ML estimates

With ML-DFT (r2SCAN), we obtain for Sr7Ta2O12 (R32) a bulk modulus of 96 GPa. With ML-DFT (r2SCAN), we obtain for Au2 Ga2 Sr1 Zn1 (P3̄m1) a bulk modulus of 73 GPa. With ML-DFT (r2SCAN), we obtain for As3 P2 S1 Y6 (C2/m) a bulk modulus of 87 GPa. Calculations on Zn5Al4 (P21/m) with ML-DFT (r2SCAN) yield a bulk modulus of 87 GPa. Calculations on Bi12 Lu1 O48 Sc11 (C2) with ML-DFT (r2SCAN) yield a bulk modulus of 156 GPa. With ML-DFT (r2SCAN), we obtain for As1 P2 Pd8 (C2/m) a bulk modulus of 160 GPa. Calculations on Bi1 O4 Pb2 Tl1 (Pmn2₁) with ML-DFT (r2SCAN) yield a bulk modulus of 19 GPa. With ML-DFT (r2SCAN), we obtain for LaZnGaPt7 (Imm2) a bulk modulus of 184 GPa. With ML-DFT (r2SCAN), we obtain for Ag6 Ba3 Ca1 Co1 In4 (P3̄m1) a bulk modulus of 40 GPa. Calculations on O1 W5 (Cmmm) with ML-DFT (r2SCAN) yield a bulk modulus of 307 GPa. With ML-DFT (r2SCAN), we obtain for Ca4Ta4Fe2Ag5 (P63mc) a bulk modulus of 73 GPa. With ML-DFT (r2SCAN), we obtain for Bi2 Mg6 Ni1 (P6̄2m) a bulk modulus of 47 GPa.